Machine-learning estimates, not calculations

ML-estimated r2SCAN+rVV10 run on film of NaTl-type LiGa(111) on trigonal MgCl2(0001) (remark: this method failed a lab check: work of separation) finished: work of separation = 0.19 J/m²
ML-estimated r2SCAN+rVV10 run on film of fcc Th(100) on trigonal GeO2(01-11) (remark: this method failed a lab check: work of separation) finished: work of separation = 3.58 J/m²
ML-estimated r2SCAN+rVV10 run on film of chalcopyrite CuInTe2(110) on rhombohedral TlBiS2(10-14) finished: work of separation = 0.5 J/m²
ML-estimated r2SCAN+rVV10 run on R3c BiAlO3(11-20) on Pm-3m TlBr(110) finished: work of separation = 0.7 J/m²
ML-estimated r2SCAN+rVV10 run on film of tetragonal Nb3Si2(110) on trigonal La2O3(0001) (remark: this method failed a lab check: work of separation) finished: work of separation = 1.75 J/m²
ML-estimated r2SCAN+rVV10 run on Pnma ZrPtGe(001) on P42/mnm SnO2(110) (remark: this method failed a lab check: work of separation) finished: work of separation = 2.04 J/m²
ML-estimated r2SCAN+rVV10 run on P63/mmc Ru(0001) on P63/mmc MnSb(10-10) finished: work of separation = 2.95 J/m²
ML-estimated r2SCAN+rVV10 run on P63/mmc PtSb(10-11) on Fm-3m LaH2(111) finished: work of separation = 2.25 J/m²